Machine-learning estimates, not calculations

Na_Hf-Sr_Si in zircon-type hafnium(IV) silicate was studied in ML-predicted HSE06 hybrid DFT (remark: shallow levels aren't counted), where its transition level above valence band (-4/-5) equals 3.62 eV.

P_S-Sn_Mo in molybdenite (moly disulfide) (P63/mmc, no. 194) was studied in ML-estimated HSE06 hybrid DFT (remark: shallow levels aren't counted), where its transition level above valence band (-1/-2) equals 0.81 eV.

Within estimated HSE06 hybrid DFT, Bi_Si-N_i in 4H-carborundum is found to have a binding energy (positive if they attract) (between neutral defects) of 1.44 eV.

In_Ga-Na_i in gallium mononitride was studied in surrogate HSE06 hybrid DFT, where its binding energy (positive if they attract) (In_Ga(0) + Na_i(+1) → In_Ga–Na_i(+1)) equals 0.07 eV.

Re_Si-O_i in α-quartz silicon(IV) oxide was studied in estimated HSE06 hybrid DFT, where its binding energy (positive if they attract) (Re_Si(+1) + O_i(-1) → Re_Si–O_i(0)) equals 3.67 eV.

Within ML-estimated HSE06 hybrid DFT, W on Zr's site next to interstitial Fe in monoclinic ZrO2 (P21/c) is found to have a binding energy (positive if they attract) (W_Zr(+2) + Fe_i(+2) → W_Zr–Fe_i(+4)) of -0.41 eV.

Within ML-estimated HSE06 hybrid DFT, Ag on W's site next to Cu on W's site in 2H-WSe2 (P63/mmc) is found to have a binding energy (positive if they attract) (Ag_W(0) + Cu_W(-1) → Ag_W–Cu_W(-1)) of 0.93 eV.

Ge on Zn's site next to Mg on Zn's site in ZnTe (F-43m) was studied in ML-estimated HSE06 hybrid DFT, where its binding energy (positive if they attract) (Fermi level at mid-gap) equals 0.15 eV.

Cl on As's site next to Sr on In's site in CuAu-I ordered InGaAs2 (P-4m2) (an ordered alloy) was studied in ML-HSE06 hybrid DFT, where its binding energy (positive if they attract) (Cl_As(+2) + Sr_In(-1) → Cl_As–Sr_In(+1)) equals 1.11 eV.

Si_Zn-F_i in zinc monoxide was studied in ML-HSE06 hybrid DFT, where its binding energy (positive if they attract) (Fermi level at the valence band's top) equals 0.18 eV.

Al on In's site next to Mo on In's site in bixbyite In2O3 (Ia-3) was studied in estimated HSE06 hybrid DFT, where its binding energy (positive if they attract) (Al_In(0) + Mo_In(+1) → Al_In–Mo_In(+1)) equals 0.01 eV.

V_Al-mediated P_Al diffusion in θ-aluminum(III) oxide (charge state -1) was studied in estimated r2SCAN meta-GGA, where its migration barrier equals 3.59 eV.

Within ML-estimated HSE06 hybrid DFT, Ti_Ga-Mn_i in β-gallium sesquioxide (C2/m, no. 12) is found to have a binding energy (positive if they attract) (Ti_Ga(0) + Mn_i(+1) → Ti_Ga–Mn_i(+1)) of 0.15 eV.

Ti on Al's site next to interstitial H in rhombohedral LaAlO3 (R-3c) was studied in surrogate HSE06 hybrid DFT, where its binding energy (positive if they attract) (Ti_Al(+1) + H_i(+1) → Ti_Al–H_i(+2)) equals -0.05 eV.

Cu_Ge-Fe_i in argutite (germanium(IV) oxide) was studied in ML-predicted HSE06 hybrid DFT (remark: shallow levels aren't counted), where its transition level above valence band (+1/0) equals 1.36 eV.

Within surrogate r2SCAN meta-GGA, diffusion of interstitial Al in monoclinic hafnium(IV) oxide (charge state +1) is found to have a migration barrier of 2.65 eV.

Within estimated HSE06 hybrid DFT, Hf_Y-Sn_Y in cubic yttrium sesquioxide is found to have a binding energy (positive if they attract) (between neutral defects) of 2.19 eV.

Nb_Al-V_N in aluminium nitride was studied in ML-predicted HSE06 hybrid DFT, where its binding energy (positive if they attract) (Nb_Al(-1) + v_N(-1) → Nb_Al–v_N(-2)) equals 3.3 eV.

Diffusion of interstitial H in ordered crystalline indium gallium zinc oxide (charge state -1) was studied in ML-estimated r2SCAN meta-GGA, where its migration barrier equals 0.89 eV.

Co_i-Na_i in elemental silicon was studied in ML-estimated HSE06 hybrid DFT, where its binding energy (positive if they attract) (Co_i(0) + Na_i(+1) + e⁻ → Co_i–Na_i(0)) equals 0.23 eV.

Cd on Sn's site next to Re on Sn's site in rutile SnO2 was studied in ML-predicted HSE06 hybrid DFT (remark: shallow levels aren't counted), where its transition level above valence band (+2/+1) equals 0.22 eV.

Within ML-predicted r2SCAN meta-GGA, diffusion of interstitial Mo in anatase titanium(IV) oxide (charge state +4) is found to have a migration barrier of 1.76 eV.

Ta_Be-Li_i in alpha-beryllium monoxide was studied in ML-predicted HSE06 hybrid DFT, where its binding energy (positive if they attract) (Ta_Be(+3) + Li_i(+1) → Ta_Be–Li_i(+4)) equals -1.93 eV.

C_Si-Li_Si in β-trisilicon tetranitride was studied in ML-HSE06 hybrid DFT, where its binding energy (positive if they attract) (C_Si(+1) + Li_Si(0) → C_Si–Li_Si(+1)) equals 1.91 eV.

Mn_Si-Mn_i in tetragonal zirconium(IV) silicate (I41/amd, no. 141) was studied in ML-predicted HSE06 hybrid DFT, where its binding energy (positive if they attract) (Mn_Si(+2) + Mn_i(+4) → Mn_Si–Mn_i(+6)) equals -1.64 eV.

Zn_La-V_O in hexagonal lanthanum sesquioxide (P-3m1, no. 164) was studied in ML-HSE06 hybrid DFT (remark: shallow levels aren't counted), where its transition level below conduction band (+1/0) equals 1.3 eV.

In on Ga's site next to interstitial H in zinc-blende GaP (F-43m) was studied in ML-predicted HSE06 hybrid DFT, where its binding energy (positive if they attract) (between neutral defects) equals 0.02 eV.

Na_B-W_B in hexagonal boron nitride was studied in surrogate HSE06 hybrid DFT (remark: shallow levels aren't counted), where its transition level above valence band (+1/0) equals 1.81 eV.

Diffusion of interstitial As in zinc monoselenide (charge state -1) was studied in ML-estimated HSE06 hybrid DFT, where its migration barrier equals 0.73 eV.

Within surrogate HSE06 hybrid DFT, Fe_B-N_As in zinc-blende boron monoarsenide (remark: shallow levels aren't counted) is found to have a transition level above valence band (+1/-1) of 0.58 eV.